{"formula": "MoTeS4", "sg": "#10", "xc": "ML-r2SCAN+rVV10", "vibrational Helmholtz free energy at 1000 K [meV per atom]": -329}
{"formula": "MgSiAsP", "sg": "Cc", "xc": "ML-r2SCAN meta-GGA", "vibrational Helmholtz free energy at 1000 K [meV per atom]": -291}
{"formula": "CrP2", "sg": "#36", "xc": "ML-r2SCAN meta-GGA", "vibrational Helmholtz free energy at 1000 K [meV per atom]": -210}
{"formula": "Zn3PtO5", "sg": "#161", "xc": "ML-r2SCAN meta-GGA", "vibrational Helmholtz free energy at 1000 K [meV per atom]": -229}
{"formula": "Cs2HfLa4", "sg": "C2/m", "xc": "ML-r2SCAN+rVV10", "vibrational Helmholtz free energy at 1000 K [meV per atom]": -622}
{"formula": "Sc8AlGa2S6N7", "sg": "#13", "xc": "ML-r2SCAN meta-GGA", "vibrational Helmholtz free energy at 1000 K [meV per atom]": -232}
{"formula": "Sr8NbGa4N11", "sg": "#25", "xc": "ML-r2SCAN meta-GGA", "vibrational Helmholtz free energy at 1000 K [meV per atom]": -284}
{"formula": "NbO(AsO4)", "sg": "P4/n", "xc": "ML-r2SCAN meta-GGA", "vibrational Helmholtz free energy at 1000 K [meV per atom]": -185}
{"formula": "NiCoHo4S8", "sg": "#216", "xc": "ML-r2SCAN meta-GGA", "vibrational Helmholtz free energy at 1000 K [meV per atom]": -371}
{"formula": "CaMgV2O7", "sg": "#2", "xc": "ML-r2SCAN meta-GGA", "vibrational Helmholtz free energy at 1000 K [meV per atom]": -195}
{"formula": "Sr2FeSbO6", "sg": "#225", "xc": "ML-r2SCAN+U", "vibrational Helmholtz free energy at 1000 K [meV per atom]": -252}
{"formula": "GdGaO3", "sg": "#167", "xc": "ML-r2SCAN meta-GGA", "vibrational Helmholtz free energy at 1000 K [meV per atom]": -247}
{"formula": "VFe2B4", "sg": "Immm", "xc": "ML-r2SCAN meta-GGA", "vibrational Helmholtz free energy at 1000 K [meV per atom]": -126}
{"formula": "RaZnCoF6", "sg": "#163", "xc": "ML-r2SCAN+U", "vibrational Helmholtz free energy at 1000 K [meV per atom]": -340}
{"formula": "Zn3In2SeS5", "sg": "R3", "xc": "ML-r2SCAN meta-GGA", "vibrational Helmholtz free energy at 1000 K [meV per atom]": -380}
{"formula": "Zn2SeS", "sg": "#115", "xc": "ML-r2SCAN meta-GGA", "vibrational Helmholtz free energy at 1000 K [meV per atom]": -382}